Estimated by a model fitted to DFT

crystal	space group	case	functional	remark	result
SiC	F-43m	Cr migration by the vacancy mechanism, 3C, on C's site, paired with a vacancy of C, charge +2	surrogate DFT (r2SCAN)	-	migration barrier 5.75 eV
HfO2	Pca21	Ca on Hf's site next to Ti on Hf's site	ML-estimated hybrid DFT (HSE06)	shallow levels aren't counted	(-3/-4) defect level above the top of the valence band 5.57 eV
alpha-quartz O2Si	No. 154	Li_Si-Mg_Si pair	ML-estimated hybrid DFT (HSE06)	-	binding energy of the complex for Fermi energy at the valence band edge (> 0 is attractive) 2.67 eV
zinc-blende GaAs	F-43m	Nb on Ga's site next to Te on As's site	ML-hybrid DFT (HSE06)	-	binding energy of the complex for neutral defects (> 0 is attractive) 0.32 eV
β-Ga2O3	C2/m	K on Ga's site next to Re on Ga's site	estimated hybrid DFT (HSE06)	shallow levels aren't counted	(+1/0) defect level above the top of the valence band 2.18 eV
sapphire (Al2O3)	-	La_Al-Sn_Al pair	surrogate hybrid DFT (HSE06)	-	binding energy of the complex for La_Al× + Sn_Al• ⇌ (La_Al–Sn_Al)• (> 0 is attractive) 0.23 eV
GaN	-	F_N-Hf_Ga pair	ML-predicted hybrid DFT (HSE06)	shallow levels aren't counted	(+3/+1) defect level above the top of the valence band 1.89 eV
AlN	-	Si_Al-Sn_Al pair	estimated hybrid DFT (HSE06)	shallow levels aren't counted	(0/-2) defect level above the top of the valence band 5.42 eV